Learned estimates of DFT results (not simulated directly).

Compound & Symmetry & Functional & Effective mass of electrons [m_e] \\
\hline
monoclinic Ta3Ce2PO12 & Cc, #9 & ML-r2SCAN+rVV10 & 5.4 \\